Estimated by a model fitted to DFT

[ML-HSE06] monoclinic HfO2, K_i defect immediately neighbouring the N-on-O substitution: fixed-charge binding energy for N_O(+1) + K_i(+1) → N_O–K_i(+2) = 0.07 eV